Values estimated by a neural network for possibly hypothetical materials

[ML-r2SCAN+rVV10 with HSE06 band edges] RuAl(110)–1L PdSe2 interface (remark: this method failed a lab check): electron barrier = 1.0 eV
[ML-r2SCAN+rVV10 with HSE06 band edges] TiN(110)–1L GaSe interface (remark: this method failed a lab check): electron barrier = 0.9 eV